Estimated by a model fitted to DFT

[surrogate HSE06] cubic GaP, Si substituting for P directly beside one F atom in place of a host P atom (remark: shallow levels aren't counted): E(0/-1) − E_VBM = 1.33 eV